Ca (space group Im-3m), dilute Pt solute | ML-r²SCAN | heat of solution from its element -1.45 eV